Surrogate-model predictions

1. Fm-3m Pt(100) on P63/mmc RhTe(10-10): ML-r2SCAN+rVV10 work of separation 2.41 J/m²